Surrogate-model predictions

rutile GeO2, In atom at an interstitial site, q = +3 by surrogate r2SCAN -> migration enthalpy 0.68 eV
wurtzite GaN in P63mc, substitutional Sr on the Ga sublattice beside Mo at a Ga site by ML-HSE06 (remark: shallow levels aren't counted) -> ε(0/-1) referenced to the valence band edge 2.97 eV
monoclinic ZrO2 in P21/c, Y in place of one Zr atom paired with Zr replacing an O atom by ML-predicted HSE06 -> complex binding energy, Y_Zr(-1) + Zr_O(+6) → Y_Zr–Zr_O(+5) 1.58 eV
monoclinic Ga2O3, nearest-neighbor pair of an extra, interstitial Cu atom and Ge in place of one Ga atom by surrogate HSE06 -> pair binding energy at total charge 0 0.73 eV